| Formula | Space group | Theory | Result |
|---|---|---|---|
| Ti<sub>3</sub>Cr<sub>5</sub>Pt<sub>3</sub>O<sub>21</sub> | No. 148 | ML-r2SCAN+rVV10 | largest gap in the phonon spectrum 27 cm-1 |
| BiCl<sub>3</sub> (bismuth trichloride) | No. 148 | ML-r2SCAN+rVV10 | cohesive energy of the solid 2.81 eV/atom |